Machine-learning estimates, not calculations

Formula; Symmetry; Case; Method; Remark; Result
cubic BAs; F-43m; C_B substitutional defect directly beside one W atom in place of a host B atom; surrogate HSE06; shallow levels aren't counted; transition level below conduction band (+2/+1) 1.01 eV
α-Al2O3; -; Ga substituting for Al beside As replacing an Al atom; ML-estimated HSE06; -; complex binding energy with E_F at the valence band's top -0.15 eV
HfO2; Pca21; one N atom in place of a host O atom and a single Li interstitial side by side; surrogate HSE06; shallow levels aren't counted; +6/+4 thermodynamic level (from VBM) 1.03 eV
β-Ga2O3; -; lithium replacing a gallium atom next to a Mo_Ga substitution; estimated HSE06; -; binding energy (attraction positive) for Li_Ga(-1) + Mo_Ga(+3) → Li_Ga–Mo_Ga(+2) 1.66 eV
diamond cubic Si; -; extra, interstitial Cu atom paired with a Si interstitial; ML-estimated HSE06; shallow levels aren't counted; ε(0/-1) referenced to the valence band edge 0.95 eV
wurtzite BeO; P63mc; single Ta atom replacing Be in the first coordination shell of Mo substituting for Be; ML-HSE06; -; defect-pair binding energy for Mo_Be(+1) + Ta_Be(+2) → Mo_Be–Ta_Be(+3) -0.81 eV
zinc-blende SiGe; F-43m; B on Si's site next to Sb on Ge's site, an ordered alloy; estimated HSE06; -; binding energy with the Fermi level at mid-gap 0.51 eV
In2O3; Ia-3; Co migration by the interstitial mechanism, bixbyite, charge +1; ML-estimated r2SCAN; -; kinetic barrier to long-range diffusion 1.06 eV
wurtzite GaN; -; interstitial Ni beside a Be interstitial; ML-predicted HSE06; shallow levels aren't counted; energy of the +4/+3 transition above the valence band top 0.06 eV
ZrO2; -; Ni(i), q = 0, tetragonal; ML-estimated HSE06; -; energy barrier for diffusion (excluding formation) 1.23 eV
3C-SiC; -; nearest-neighbor pair of Zn in place of one Si atom and an In atom occupying a Si site; ML-estimated HSE06; -; binding energy associated with In_Si(0) + Zn_Si(0) → In_Si–Zn_Si(0) 0.31 eV
wurtzite AlN; -; Hf-on-Al substitution paired with Ag occupying one Al site at nearest-neighbour distance; ML-estimated HSE06; shallow levels aren't counted; transition level above valence band (0/-1) 1.72 eV